Rough figures, taken from calculations and perturbed at random

monoclinic HfO2, nearest-neighbor pair of a Cu_i interstitial and an Y_Hf substitution by approximate HSE06 -> transition level above valence band (+2/+1) 1.12 eV